Surrogate-model predictions for possibly hypothetical materials.

Y2Mg8ZrRh3 [P3m1], neutral Zr vacancy, Zr-rich
functional: ML-DFT-r2SCAN
formation energy: 1.90 eV

monoclinic AsS₂Sb₂ [#12], neutral sulfur vacancy, S-rich regime
functional: ML-DFT-r2SCAN
formation energy: 1.48 eV

tetragonal AsSe₄Sr₄Y [#84], neutral selenium vacancy, Se-rich regime
functional: ML-r2SCAN+rVV10
formation energy: 5.01 eV

cubic LiTe₂ [#205], neutral lithium vacancy, Li-rich regime
functional: ML-DFT-r2SCAN
formation energy: 2.32 eV

In(TeO3)Cl [P21/c], neutral O vacancy, O-rich
functional: ML-r2SCAN+rVV10
formation energy: 3.29 eV

orthorhombic Ba₅N₈Sr₃Zr₃ [#44], neutral nitrogen vacancy, N-rich regime
functional: ML-DFT-r2SCAN
formation energy: 3.13 eV

triclinic B₉Ba₄N₁₈Na₃Ra₈ [#2], neutral radium vacancy, Ra-rich regime
functional: ML-DFT-r2SCAN
formation energy: 3.84 eV

tetragonal Cu₃S₄Sc [#121], neutral sulfur vacancy, S-rich regime
functional: ML-DFT-r2SCAN
formation energy: 1.15 eV

KCa7Zr8F24 [Pm-3m], neutral F vacancy, F-rich
functional: ML-DFT-r2SCAN
formation energy: 5.97 eV

YMn3O7 [Pnma], neutral O vacancy, O-rich
functional: ML-r2SCAN+U
formation energy: 2.53 eV

hexagonal AlO₃Y [#185], neutral aluminum vacancy, Al-rich regime
functional: ML-DFT-r2SCAN
formation energy: 11.48 eV

monoclinic BNa₄O₁₁Ta₃ [#12], neutral sodium vacancy, Na-rich regime
functional: ML-DFT-r2SCAN
formation energy: 4.53 eV

C6O10Br10F2 [P21/c], neutral F vacancy, F-rich
functional: ML-r2SCAN+rVV10
formation energy: 3.74 eV

NiHfGe2O7 [P1], neutral Hf vacancy, Hf-rich
functional: ML-DFT-r2SCAN
formation energy: 15.87 eV

rhombohedral Cr₆S₅Se₃U [#146], neutral selenium vacancy, Se-rich regime
functional: ML-r2SCAN+rVV10
formation energy: 3.39 eV

Os4TlSb12 [Im-3], neutral Sb vacancy, Sb-rich
functional: ML-DFT-r2SCAN
formation energy: 2.56 eV